Formula & Space group & Case & Method & Remark & Result \\
\hline
NbMgAgS$_4$ & Imma & - & ML-r2SCAN & - & maximum Drude plasma frequency 0.65 eV \\
DyPtIn2 & Cmcm & - & ML-r2SCAN & - & elastic stiffness C12 67 GPa \\
PtZr2Se6 & C2/m & - & ML-r2SCAN+rVV10 & - & CIELAB lightness L* 66.3 \\
NbNi$_2$Cu$_2$ & C2/m & - & ML-r2SCAN & - & volumetric mass density 9.2 g cm⁻³ \\
ScAs$_5$O$_{14}$ & C2/c & - & ML-r2SCAN shifted to the HSE06 gap & - & direct-transition absorption onset at α = 10 × 10⁴ cm⁻¹ 5.95 eV \\
Rb$_2$O$_2$ & P$\bar{6}$2m & - & ML-r2SCAN+rVV10 and r2SCAN & - & electron polaron binding energy 132 meV \\
Tc$_2$YBa$_3$O$_9$ & P6$_3$/mmc & - & ML-r2SCAN & - & constant-volume specific heat (Cv, 298 K) 0.364 kJ/(kg K) \\
SnHgLi$_2$O$_4$ & I$\bar{4}$2m & - & ML-r2SCAN shifted to the HSE06 gap & - & 589 nm birefringence 0.079 \\
TaSbO$_4$ & P$\bar{1}$ & - & ML-r2SCAN shifted to the HSE06 gap & - & 589 nm refractive index 2.31 \\
AlRhRuMn & F$\bar{4}$3m & - & ML-r2SCAN & - & imaginary part of the dielectric constant due to interband transitions at 1.25 eV 29.6 \\
ZnPo & P6$_3$/mmc & - & ML-r2SCAN & - & elastic stiffness C33 85 GPa \\
Ca6Pr6Ga3Ni8 & P4/mmm & - & ML-r2SCAN & - & universal anisotropic index 0.41 \\
Fm$\bar{3}$m K$_2$Te(111) with a R32 Ga$_7$Te$_{10}$(01$\bar{1}$2) overlayer, fit 2 & - & - & ML-r2SCAN+rVV10 & - & interface dipole potential 2.09 eV \\
BiPd$_2$CeSi & P4/nmm & - & ML-r2SCAN & - & density of states at the Fermi level 0.579 per eV per atom \\
Ga$_2$Pd$_7$ & C2/m & - & ML-r2SCAN & - & √⟨v_F²⟩ 5.09 ×10⁵ m/s \\
La2TaRhS2O5 & P-3m1 & at 300 K & ML-r2SCAN & - & phonon thermal conductivity (κ$_{ph}$) 5.1 W/m·K \\
GaRhEuBa & R3m & - & ML-r2SCAN+rVV10 & - & v$_m$ 1.22 km s⁻¹ \\
TiIr5 & Cmmm & - & ML-r2SCAN & - & bulk modulus under hydrostatic loading 326 GPa \\
PdHf$_2$Se$_2$ & P4/mbm & - & ML-r2SCAN & - & negative ratio of transverse to axial strain 0.333 \\
Ag$_{14}$Zn$_{28}$Ca$_5$Ba$_8$ & R3m & - & ML-r2SCAN & - & imaginary part of the dielectric constant due to interband transitions at 0.75 eV 64 \\
Sn$_2$CaCd$_3$O$_6$ & P$\bar{3}$m1 & - & ML-HSE06 & - & birefringence δ 0.099 \\
Ir$_3$Ag$_{14}$Ho$_3$La$_6$Cs$_6$ & P4/nmm & - & ML-r2SCAN & 4f moments left out & μ$_{0M}$ 0.015 T \\
C$_7$H$_4$BrN & P2$_1$/c & - & ML-r2SCAN+rVV10 & - & high-frequency edge of the phonon DOS 3202 cm-1 \\
FrLaPo2 & R-3m & - & ML-r2SCAN+rVV10 shifted to the HSE06 gap & - & long-wavelength birefringence 0.122 \\